Please note that all values here are machine-learned estimates of the indicated method's results, not actual calculations or measurements. Some random noise has been added.

Next is Co (0001) deposited over 1/4 ML of S on TiN (110) (remark: this method has passed no lab check, and failed one on pairs that react), where surrogate r2SCAN+rVV10 puts the work of separation (relaxed, with the impurity staying on whichever surface gives the lower energy) at 1.5 J m⁻².
Note on Sr (111) in contact with TaN-ended Ta₂N (1̄21̄1) across an interface containing F impurities at 9.8e14 cm⁻² (remark: this method has passed no lab check, and failed one on pairs that react): relaxed separation energy per unit area with surrogate r2SCAN+rVV10 is 1.22 J m⁻².
What does surrogate r²SCAN give for the relaxed separation energy per unit area of Rh (111) in contact with MgF₂ (101) across an interface containing a sheet density of 1.4e15 F atoms per cm² (remark: not checked against measurements)? 0.4 J m⁻².
What does surrogate r2SCAN+rVV10 give for the relaxed separation work (lower of the values for leaving the impurity on the film or on the substrate) of the Cu (111)/NiGe (011) junction incorporating 1.1e15 B atoms per square centimetre (remark: this method has passed no lab check, and failed one on pairs that react)? about 2.5 J m⁻².
For the relaxed work of adhesion of C54-type TiSi₂ (001) coated with Pt (001), with an amount of H equivalent to 1.07 ML at the boundary (remark: not checked against measurements), surrogate r²SCAN yields 2.5 J m⁻².
Within surrogate r²SCAN, the relaxed work of separation (cost per unit area of detaching the film, with the impurity on the more favourable face) for Ni₂Si (100) coated with Sb (0001), with H at 1.50 monolayer coverage at the boundary (remark: not checked against measurements) comes to 0.3 J m⁻².
Evaluating the relaxed film-substrate work of separation for Ag (001) in contact with WSi₂ (001) across an interface containing B at a coverage of 0.91 ML (remark: not checked against measurements) with surrogate r²SCAN gives 1.1 J m⁻².
Result for an interface holding Mn at a coverage of 2/3 ML between Pt (111) and MgO (110) (remark: this method failed a lab check: a work of adhesion's change between two substrates), surrogate r2SCAN+rVV10 level, relaxed separation work (lower of the values for leaving the impurity on the film or on the substrate): 2.9 J m⁻².
Surrogate r2SCAN+rVV10 | Zn (0001) on corundum-type Al₂O₃ (0001) with O impurities at 1.3e15 cm⁻² where the two meet (remark: this method failed a lab check: a work of adhesion's change between two substrates) | work of separation after relaxation | about 1.2 J m⁻²
Modelling a film of Ag (111) on TiN (110) with B at 2/3 monolayer coverage at the interface (remark: this method has passed no lab check, and failed one on pairs that react) with surrogate r2SCAN+rVV10, one finds that the relaxed separation energy per unit area is 2.3 J m⁻².
With exchange and correlation described by surrogate r²SCAN, the work of separation (relaxed separated slabs minus the joined interface, per unit area, with the impurity on its preferred side) for the Rh (111)/corundum-type In₂O₃ (0001) stack with 0.62 ML of Cl between the layers (remark: not checked against measurements) is 0.2 J m⁻².
